Properties predicted by machine learning for possibly hypothetical materials:

1. MgRuIn2(111) surface (Fm-3m): ML-PBEsol work function φ 3.77 eV
2. YPtP(001) surface (Pnma): ML-r2SCAN work function φ 3.74 eV